Values estimated by a neural network for possibly hypothetical materials (not calculations)

Compound  Symmetry  System  Functional  Remark  Result
CaInSn  Cmcm  -  ML-r²SCAN+rVV10  -  plasma frequency 4.86 eV
amorphous Zn47Si33W17Ga3 oxide  -  -  ML-r²SCAN+rVV10  a learned potential made the glass  formation energy -2.27 eV/atom
Cd30TiSe32  P-43m  Se-on-Cd antisite  ML-HSE06 hybrid DFT  further charges may be stable  transition level above valence band (0/-1) 1.50 eV
melt-quenched amorphous Si0.68Hf0.23Al0.09O1.955  -  -  ML-r2SCAN meta-GGA  a learned potential made the glass  static dielectric constant 6.02